Estimates for ideal, clean interfaces

Pna21 CdP2(100) on R-3m CaCN2(01-12) by ML-estimated r2SCAN+rVV10 => interfacial work of separation 0.7 J m-2
cubic TbAs(100)/orthorhombic Ru2Si(010) stack by ML-estimated r2SCAN+rVV10 => interfacial work of separation 2.4 J m-2
Fm-3m Au(100) on I4/mmm CaO2(001) by ML-estimated r2SCAN+rVV10 (remark: this method failed a lab check: work of separation) => interfacial work of separation 0.8 J m-2
I4/mcm KN3(112) on I-42d ZnCN2(100) by ML-estimated r2SCAN+rVV10 => interfacial work of separation 0.6 J m-2
cubic YAg(100)/cubic YB12(100) stack by ML-estimated r2SCAN+rVV10 => interfacial work of separation 3.8 J m-2
tetragonal Nb5Ge3(101)/orthorhombic NaMgF3(010) stack by ML-estimated r2SCAN+rVV10 (remark: this method failed a lab check: work of separation) => interfacial work of separation 1 J m-2
orthorhombic Pd2B(010)/monoclinic Ni3Sn4(100) stack by ML-estimated r2SCAN+rVV10 => interfacial work of separation 2.8 J m-2
orthorhombic YGe(111)/cubic Ni3Ge(100) stack by ML-estimated r2SCAN+rVV10 => interfacial work of separation 3.7 J m-2
tetragonal Hf3Ge(110)/cubic Ta(110) stack by ML-estimated r2SCAN+rVV10 => interfacial work of separation 4.4 J m-2
cubic HfMo2(100)/cubic TmAu(100) stack by ML-estimated r2SCAN+rVV10 => interfacial work of separation 3.6 J m-2
tetragonal Ta5Si3(110)/cubic SrF2(110) stack by ML-estimated r2SCAN+rVV10 (remark: this method failed a lab check: work of separation) => interfacial work of separation 1 J m-2
cubic YPt3(100)/orthorhombic Cu2GeTe3(010) stack by ML-estimated r2SCAN+rVV10 => interfacial work of separation 2.2 J m-2
cubic Ni3Ge(100)/hexagonal InN(10-10) stack by ML-estimated r2SCAN+rVV10 (remark: this method failed a lab check: work of separation) => interfacial work of separation 3 J m-2
trigonal SrGeTeO6(11-20)/trigonal La2O3(0001) stack by ML-estimated r2SCAN+rVV10 => interfacial work of separation 1.6 J m-2
hexagonal Ru(10-11)/rhombohedral RbNdS2(10-11) stack by ML-estimated r2SCAN+rVV10 (remark: this method failed a lab check: work of separation) => interfacial work of separation 1.3 J m-2
tetragonal Ti5Si4(001)/cubic MgO(100) stack by ML-estimated r2SCAN+rVV10 (remark: this method failed a lab check: work of separation) => interfacial work of separation 1.2 J m-2